About these data: all values are estimated by a machine-learned model of the named method and are neither calculated nor measured. Some random noise has been added.

For the C–H complex (C_{Ga}–H_{P}) in zinc blende gallium phosphide, the surrogate HSE06 binding energy (neutral defects, > 0 is attractive) is about 2.38 eV.
Result for the complex formed by an oxygen vacancy and zinc in an interstitial position (V_O–Zn_i) in tetragonal TiSrO3, surrogate HSE06 level, E_bind (neutral defects, isolated defects minus complex): about 1.6 eV.
For the binding energy of the complex (> 0 is attractive) for neutral pair from neutral constituents for the vanadium interstitial paired with a Te atom occupying an O lattice site in α-quartz GeO2 (P3_121), the surrogate HSE06 value is -0.52 eV.
Q: What is the surrogate HSE06 pairing energy (isolated neutral defects minus neutral pair, positive if bound) for a single indium atom replacing Mo with the Mo vacancy as its nearest neighbour in 1L MoS₂? A: 1.10 eV.
For a silver–niobium defect pair (Ag_Cd–Nb_i) in zinc-blende CdTe, the surrogate HSE06 pair binding energy (isolated defects minus complex) for neutral pair from neutral constituents is about 2.19 eV.
Using surrogate HSE06, we find that the binding energy (neutral defects, > 0 is attractive) for the Hf–N complex (Hfᵢ–N_O) in cubic scandium(III) oxide is about 5.0 eV.
Checked the surrogate HSE06 pairing energy (isolated neutral defects minus neutral pair, positive if bound) for the Zr_W substitutional defect in the first coordination shell of a single oxygen atom replacing S in 1L WS₂ and got about 0.4 eV.
At the surrogate HSE06 level, the pairing energy (energy released on pairing) for neutral pair from neutral constituents for iron at an interstitial site neighboring zinc replacing silicon in 4H-carborundum is 3.9 eV.
Q: What is the surrogate HSE06 E_b for neutral defects (energy released on pairing) for the S_O–B_Hf center in m-HfO2? A: 1.5 eV.
With exchange and correlation described by surrogate HSE06, the binding energy (positive if they attract) (between neutral defects) for a Cl atom occupying a C lattice site neighboring interstitial B (Cl(C)–B(i)) in 4H-silicon carbide (P63mc, No. 186) is 0.49 eV.
